Estimates, from a fitted model

For each compound: ML-estimated longitudinal sound velocity [km/s]; ML-estimated melting point [K]; ML-estimated hardness [GPa]; ML-estimated linear thermal expansion coefficient [10⁻⁶/K]; ML-estimated average atomic volume [Å³]
In0.4876Zn0.0424Ga0.37Al0.1As 4.52, 1217, 4.84, 6.1, 25.0
Fe1.9Ru0.1P (I4/mcm, No. 140) 6.6, 1461, 8.9, 13, 11.35
Yb0.3Pr0.7Fe2 (Fd-3m, No. 227) 4.04, 1335, 4.10, 12, 17.33
InSiS3 4.01, 1085, 2.56, 12, 22.2
Cs3Ir11 3.56, 1757, 4.20, 13, 21.2
Mg3Cd9Sb2As6 3.64, 1073, 1.57, 15, 24.6
SrMg(CO3)2 (R-3) 6.5, 1343, 3.77, 15, 11.32